Approximate values: calculated results with some random noise added.

Note on GaSb/InAs0.9375Sb0.0625 on GaSb(110): conduction band offset ΔEc (positive if lower in GaSb) with approximate HSE06 with spin–orbit coupling is about -0.9 eV.
The short answer is that the approximate HSE06 with spin–orbit coupling conduction band offset ΔEc (positive if lower in MgSe) for the interface of MgSe with Zn0.125Mg0.875S0.1875Se0.8125 on a (001) InP substrate is about -0.02 eV.
The conduction band offset ΔEc (positive if lower in Si0.25Ge0.75) obtained with approximate HSE06 with spin–orbit coupling for the interface of Ge0.75Si0.25 with Ge0.53125Si0.46875 on a (001) Si0.25Ge0.75 substrate is -0.2 eV.
For the interface of In0.125Al0.5625Ga0.3125As with Al0.9375Ga0.0625As0.625P0.375 on a (001) GaAs substrate, we find the approximate HSE06 with spin–orbit coupling conduction band offset ΔEc (positive if lower in In0.125Al0.5625Ga0.3125As) to be -0.20 eV.
The approximate dielectric-dependent hybrid with spin–orbit coupling functional places the conduction band offset ΔEc (positive if lower in Sr0.5Ca0.5Hf0.25Sn0.75O3) for the interface of Sr0.5Ca0.5Hf0.25Sn0.75O3 with PbSn0.75Hf0.25O3 on a (001) SrHfO3 substrate (remark: this method failed a lab check: barrier for electrons) at -0.1 eV.
At the approximate dielectric-dependent hybrid with spin–orbit coupling level, the conduction band offset ΔEc (positive if lower in β-AlIn0.25Ga0.75O3) for the interface of β-AlGa0.75In0.25O3 with β-Al1.25In0.25Ga0.5O3 on a (001) β-Ga2O3 substrate is about 0.32 eV.
The predicted conduction band offset ΔEc (positive if lower in Na0.5Ag0.5NbO3) for the interface of Ag0.5Na0.5NbO3 with AgNbO3 on a (001) LaGa0.75Sc0.25O3 substrate (remark: this method failed a lab check: barrier for electrons), using approximate dielectric-dependent hybrid with spin–orbit coupling, is -0.08 eV.
For GaAs0.9375Sb0.0625/AlAs0.875Sb0.125 on GaAs(001), approximate HSE06 with spin–orbit coupling gives the conduction band offset ΔEc (positive if lower in GaAs0.9375Sb0.0625) as about 0.14 eV.
The conduction band offset ΔEc (positive if lower in InAs0.9375Sb0.0625) that approximate HSE06 with spin–orbit coupling assigns to the interface of InSb0.0625As0.9375 with Ga0.875Al0.125Sb on a (001) InAs substrate is about 0.9 eV.
Density functional theory with approximate HSE06 with spin–orbit coupling puts the conduction band offset ΔEc (positive if lower in GaP0.5Sb0.5) for the interface of GaSb0.5P0.5 with AlSb0.1875P0.8125 on a (110) AlP0.8125Sb0.1875 substrate at about -0.3 eV.
The approximate HSE06 with spin–orbit coupling prediction for the conduction band offset ΔEc (positive if lower in In0.25Al0.75P) of In0.25Al0.75P/GaAs0.9375P0.0625 on GaAs(001) is -0.14 eV.
Next is the interface of GaSb0.8125As0.1875 with Ga0.375In0.625As on a (110) InP substrate, where approximate HSE06 with spin–orbit coupling puts the conduction band offset ΔEc (positive if lower in GaAs0.1875Sb0.8125) at about -0.7 eV.
Next is the interface of Al0.125Ga0.875As0.75Sb0.25 with In0.375Al0.625As0.875Sb0.125 on a (001) InP substrate, where approximate HSE06 with spin–orbit coupling puts the conduction band offset ΔEc (positive if lower in Al0.125Ga0.875As0.75Sb0.25) at 0.32 eV.
The approximate HSE06 with spin–orbit coupling value of the conduction band offset ΔEc (positive if lower in AlSb) for the interface of AlSb with In0.0625Ga0.9375As0.0625Sb0.9375 on a (001) AlSb substrate is -0.54 eV.
The conduction band offset ΔEc (positive if lower in In0.125Al0.875Sb) obtained with approximate HSE06 with spin–orbit coupling for the interface of Al0.875In0.125Sb with AlSb0.625As0.375 on a (001) GaSb substrate is about -0.26 eV.
We consider the interface of Ge with In0.125Ga0.875As0.5625P0.4375 on a (110) AlAs0.875P0.125 substrate (remark: this method failed a lab check: barrier for electrons), for which the approximate HSE06 with spin–orbit coupling conduction band offset ΔEc (positive if lower in Ge) is 0.12 eV.
For the interface of Al0.375In0.625P with Al0.75In0.25P on a (001) GaAs substrate, approximate HSE06 with spin–orbit coupling gives the conduction band offset ΔEc (positive if lower in In0.625Al0.375P) as about -0.4 eV.
Note that the approximate HSE06 with spin–orbit coupling conduction band offset ΔEc (positive if lower in Cd0.625Mg0.375Te) for the interface of Mg0.375Cd0.625Te with Mg0.875Cd0.125Te on a (001) CdTe substrate is 0.39 eV.
